ML-DFT-r2SCAN gives platinum in gold at 650 K a ΔG_seg (bulk → GB) of -0.06 eV.
ML-DFT-r2SCAN predicts that mercury in molybdenum at 900 K has a ΔG_seg (bulk → GB) of -1.24 eV.
ML-DFT-r2SCAN gives rhenium in titanium at 500 K a ΔG_seg (bulk → GB) of -0.44 eV.
ML-DFT-r2SCAN gives hafnium in aluminum at 600 K a ΔG_seg (bulk → GB) of -0.33 eV.
ML-DFT-r2SCAN gives arsenic in palladium at 700 K a ΔG_seg (bulk → GB) of -0.64 eV.
ML-DFT-r2SCAN gives palladium in tantalum at 650 K a ΔG_seg (bulk → GB) of -0.53 eV.
ML-DFT-r2SCAN predicts that chromium in rhodium at 600 K has a ΔG_seg (bulk → GB) of -0.11 eV.
ML-DFT-r2SCAN gives sodium in silver at 900 K a ΔG_seg (bulk → GB) of -0.23 eV.
ML-DFT-r2SCAN predicts that rhenium in tungsten at 800 K has a ΔG_seg (bulk → GB) of -0.54 eV.
ML-DFT-r2SCAN gives yttrium in nickel at 800 K a ΔG_seg (bulk → GB) of -1.67 eV.
ML-DFT-r2SCAN predicts that barium in copper at 750 K has a ΔG_seg (bulk → GB) of -2.28 eV.
ML-DFT-r2SCAN gives I in Ag at 550 K a ΔG_seg (bulk → GB) of -0.64 eV.